Neural-network predictions for known or invented materials.

When Sc3FeO6 (Ia-3) is calculated with ML-hybrid DFT (HSE06), the ΔEf is -3.2 eV per atom.
When RbP2ClO8 (C2/m, monoclinic) is calculated with ML-DFT (r2SCAN), the ΔEf is -1.6 eV per atom.
When the Li-Y-Ni compound LiY6Ni2 (P3m1, trigonal) is calculated with ML-DFT (r2SCAN), the ΔEf is -0.1 eV per atom.
We ran ML-DFT (r2SCAN) on LiNaZn2F6 (lithium sodium zinc fluoride) (C2/c, monoclinic) and found that its ΔEf is -2.7 eV per atom.
When TlGaAl2As4 (thallium gallium aluminum arsenide) (Pmn21, orthorhombic) is calculated with ML-r²SCAN+rVV10, the ΔEf is -0.4 eV per atom.
When Ca2Ag6P5 (calcium silver phosphide) (I4/mmm, tetragonal) is calculated with ML-DFT (r2SCAN), the ΔEf is -0.4 eV per atom.
We ran ML-r²SCAN+D4 on C4H6N4O3S2 (P-1, triclinic) and found that its ΔEf is -0.3 eV per atom.
We ran ML-r²SCAN+U on BiSn2Cr2AlO12 (P42nm, tetragonal) and found that its ΔEf is -2.0 eV per atom.
We ran ML-DFT (r2SCAN) on the Ba-Ca-Mg-Al compound Ba9Ca4Mg6Al3 (P63/mcm, hexagonal) and found that its ΔEf is -0.1 eV per atom.
We ran ML-r²SCAN+rVV10 on TlGa2I3 (thallium gallium iodide) (Pnma, orthorhombic) and found that its ΔEf is -0.4 eV per atom.
We ran ML-r²SCAN+U on SnTlMnCu3O6 (C2, monoclinic) and found that its ΔEf is -1.2 eV per atom.
When Ag3Te2 (P212121) is calculated with ML-DFT (r2SCAN), the ΔEf is -0.1 eV per atom.
We ran ML-DFT (r2SCAN) on AgZn2WO6 (C2/c) and found that its ΔEf is -1.5 eV per atom.
When the Ti-Rh-Pd-Cu compound TiRhPdCu (Pmmm, orthorhombic) is calculated with ML-DFT (r2SCAN), the ΔEf is -0.6 eV per atom.
When the Ni-Cu-Au compound NiCu2Au5 (P4/mmm, tetragonal) is calculated with ML-DFT (r2SCAN), the ΔEf is 0.0 eV per atom.
We ran ML-DFT (r2SCAN) on Mn3Pt4Au (Pmmm) and found that its ΔEf is -0.6 eV per atom.